ML-r2SCAN gives a dilute La solute in Mo (space group Im-3m) an E_sol relative to the pure solute element of 3.4 eV.